{"formula": "c-BN(110)/tetragonal SnO2(110) heterojunction", "xc": "ML-r2SCAN+rVV10 with HSE06 band edges", "valence offset (film less substrate) [eV]": 1.37}
{"formula": "loellingite FeAs2(101)/cubic ZnSe2(100) heterojunction", "xc": "ML-r2SCAN+rVV10 with HSE06 band edges", "valence offset (film less substrate) [eV]": -0.08}
{"formula": "β-PbF2(111)/cubic GaAs(111)B heterojunction", "xc": "ML-r2SCAN+rVV10 with HSE06 band edges", "valence offset (film less substrate) [eV]": -3.25}
{"formula": "rhombohedral NaErS2(10-14)/orthorhombic BiF3(010) heterojunction", "xc": "ML-r2SCAN+rVV10 with HSE06 band edges", "remark": "4f levels left out", "valence offset (film less substrate) [eV]": 3.06}
{"formula": "cubic BaF2(110)/monoclinic Cu2GeSe3(010) heterojunction", "xc": "ML-r2SCAN+rVV10 with HSE06 band edges", "valence offset (film less substrate) [eV]": -4.84}
{"formula": "rhombohedral BaNiF6(10-10)/monoclinic ZnSiO3(110) heterojunction", "xc": "ML-r2SCAN+rVV10 with HSE06 band edges", "valence offset (film less substrate) [eV]": -2.09}
{"formula": "thortveitite-type In2Si2O7(110)/cubic BaSnO3(110) heterojunction, coincidence cell 2", "xc": "ML-r2SCAN+rVV10 with HSE06 band edges", "valence offset (film less substrate) [eV]": -0.48}
{"formula": "cubic GaP(110)/tetragonal HfO2(101) heterojunction", "xc": "ML-r2SCAN+rVV10 with HSE06 band edges", "valence offset (film less substrate) [eV]": 3.20}
{"formula": "rhombohedral RbNdS2(10-14)/hexagonal CuScO2(11-20) heterojunction", "xc": "ML-r2SCAN+rVV10 with HSE06 band edges", "remark": "4f levels left out", "valence offset (film less substrate) [eV]": -0.15}
{"formula": "monoclinic ScTaO4(010)/hexagonal LiO(0001) heterojunction", "xc": "ML-r2SCAN+rVV10 with HSE06 band edges", "valence offset (film less substrate) [eV]": -2.54}
{"formula": "cubic GaSb(110)/fluorite ThO2(110) heterojunction", "xc": "ML-r2SCAN+rVV10 with HSE06 band edges", "valence offset (film less substrate) [eV]": 3.53}
{"formula": "P-3m1 Sm2O2Se(01-11) on Pnna GeAsSe(001)", "xc": "ML-r2SCAN+rVV10 with HSE06 band edges", "remark": "4f levels left out", "valence offset (film less substrate) [eV]": 0.91}
{"formula": "cubic Rb2O(100)/monoclinic Ga2O3(100) heterojunction", "xc": "ML-r2SCAN+rVV10 with HSE06 band edges", "valence offset (film less substrate) [eV]": 3.53}
{"formula": "C2/m Al2O3(100) on R-3 MnTiO3(01-12)", "xc": "ML-r2SCAN+rVV10 with HSE06 band edges", "valence offset (film less substrate) [eV]": -1.75}
{"formula": "cubic ZnSe(111)A/orthorhombic Ba2ZnAs2(110) heterojunction", "xc": "ML-r2SCAN+rVV10 with HSE06 band edges", "valence offset (film less substrate) [eV]": -1.27}
{"formula": "rock-salt NaI(110)/cubic CdS(110) heterojunction", "xc": "ML-r2SCAN+rVV10 with HSE06 band edges", "valence offset (film less substrate) [eV]": -0.22}
{"formula": "P-3m1 Mg3Sb2(0001) on R-3m RbYS2(10-14)", "xc": "ML-r2SCAN+rVV10 with HSE06 band edges", "valence offset (film less substrate) [eV]": 2.52}
{"formula": "trigonal ZrS2(0001)/orthorhombic AlGaN2(010) [wurtzite (10-10)] heterojunction", "xc": "ML-r2SCAN+rVV10 with HSE06 band edges", "valence offset (film less substrate) [eV]": 0.18}
{"formula": "tetragonal InGaAs2(001) [zincblende (100)]/orthorhombic BaSiO3(001) heterojunction", "xc": "ML-r2SCAN+rVV10 with HSE06 band edges", "valence offset (film less substrate) [eV]": 3.76}
{"formula": "γ-Bi2MoO6(100)/α-AlAsO4(01-12) heterojunction", "xc": "ML-r2SCAN+rVV10 with HSE06 band edges", "valence offset (film less substrate) [eV]": 1.39}
{"formula": "cubic ZrO2(110)/tetragonal AgLaOS(001) heterojunction", "xc": "ML-r2SCAN+rVV10 with HSE06 band edges", "valence offset (film less substrate) [eV]": -1.95}
{"formula": "hexagonal MoTe2(0001)/chalcopyrite MgGeP2(100) heterojunction", "xc": "ML-r2SCAN+rVV10 with HSE06 band edges", "valence offset (film less substrate) [eV]": 0.21}
{"formula": "cubic CdTe(100)/cubic AlP(110) heterojunction", "xc": "ML-r2SCAN+rVV10 with HSE06 band edges", "valence offset (film less substrate) [eV]": 0.68}
{"formula": "P4/nmm PrSF(001) on I41/a BaMoO4(001)", "xc": "ML-r2SCAN+rVV10 with HSE06 band edges", "remark": "4f levels left out", "valence offset (film less substrate) [eV]": 2.27}